Estimated by a model fitted to DFT

compound	system	method	remark	result
monoclinic hafnium dioxide	cobalt–tin defect pair (Coᵢ–Sn_{Hf})	ML-HSE06	shallow levels aren't counted	(0/-) CTL above the VBM 4.36 eV
β-carborundum	sulfur–arsenic defect pair (S_{C}–As_{Si})	ML-predicted HSE06	shallow levels aren't counted	(3+/+) CTL above the VBM 1.5 eV